# Predictions of a model fitted to DFT for known or invented materials (not first-principles results)

With ML-r2SCAN+U, we obtain for CaV$_{3}$O$_{5}$ (calcium vanadium oxide) (P2$_{1}$/m) an electron effective mass of 4.6 m_e.

Calculations on Bi$_{2}$NiHfO$_{6}$ (bismuth nickel hafnium oxide) (P2$_{1}$/c) with ML-r2SCAN+U yield an electron effective mass of 1.07 m_e.

With ML-r2SCAN+U, we obtain for Cu$_{2}$CoSbO$_{6}$ (P1) an electron effective mass of 9.1 m_e.

Calculations on KPaSb$_{2}$ (potassium protactinium antimonide) (R-3m) with ML-r2SCAN+rVV10 yield an electron effective mass of 9.5 m_e.